Learned estimates of DFT results for known or invented materials (not calculations).

According to ML-r²SCAN, BaPdF4 (space group No. 70) has a hole mass of 9.4 m_e.
According to ML-r²SCAN, Sc5PtHf4 (space group P4/mmm) has a bulk modulus of 85 GPa.